Surrogate-model predictions for real and hypothetical materials.

LaCa2Mo6 in C2/m by ML-DFT (r2SCAN) → speed of sound (transverse waves) 2.27 km/s
TaNi2B3 in Pnma by ML-DFT (r2SCAN) → speed of sound (transverse waves) 3.91 km/s
Au2SbTe2 in P-3m1, trigonal by ML-DFT (r2SCAN) → speed of sound (transverse waves) 1.22 km/s
C15H13SrN2OSe2 in P-1, triclinic by ML-r2SCAN+rVV10 → speed of sound (transverse waves) 1.73 km/s
Ta2RuPdSb2 in I-42d, tetragonal by ML-DFT (r2SCAN) → speed of sound (transverse waves) 2.44 km/s
Ag8Zn2Sn in P2/m by ML-DFT (r2SCAN) → speed of sound (transverse waves) 1.54 km/s
LiC10N2H8Cl4 in P-1, triclinic by ML-r2SCAN+rVV10 → speed of sound (transverse waves) 1.79 km/s
Ba2NbF12 in P-1, triclinic by ML-r2SCAN+rVV10 → speed of sound (transverse waves) 1.80 km/s
SrRh2Ge2 in I4/mmm by ML-DFT (r2SCAN) → speed of sound (transverse waves) 2.82 km/s
DyScTeO3F4 in P3m1 by ML-DFT (r2SCAN) → speed of sound (transverse waves) 2.65 km/s
Y3Sb2Te in Amm2 by ML-r2SCAN+rVV10 → speed of sound (transverse waves) 2.61 km/s
LaMgSi in I41md, tetragonal by ML-DFT (r2SCAN) → speed of sound (transverse waves) 3.16 km/s